Estimates for ideal, clean interfaces

Cmcm ZrGe2(010) on P63/mmc SrAgP(10-10) was studied in ML-estimated r²SCAN+rVV10 (remark: this method failed a lab check: work of separation), where its work of separation equals 1.2 J/m².
Within ML-estimated r²SCAN+rVV10, the Mo3Te4(10-11)/HoTl(110) interface is found to have a work of separation of 1.6 J/m².
Within ML-estimated r²SCAN+rVV10, R-3m PdCoO2(0001) on P21/c ZnAs2(100) (remark: this method failed a lab check: work of separation) is found to have a work of separation of 2.6 J/m².
Within ML-estimated r²SCAN+rVV10, I4/mcm Ta2B(101) on P63/mmc Ti2GaN(0001) is found to have a work of separation of 4.6 J/m².
Within ML-estimated r²SCAN+rVV10, the LaMg3(111)/V3S(110) interface is found to have a work of separation of 2.2 J/m².
the YIr2(111)/CdAs2(100) interface was studied in ML-estimated r²SCAN+rVV10 (remark: this method failed a lab check: work of separation), where its work of separation equals 3 J/m².
the MoP(10-11)/BaCeO3(001) interface was studied in ML-estimated r²SCAN+rVV10 (remark: this method failed a lab check: work of separation), where its work of separation equals 1.9 J/m².
Pnnm NiSb2(101) on Fm-3m Pd(100) was studied in ML-estimated r²SCAN+rVV10, where its work of separation equals 3 J/m².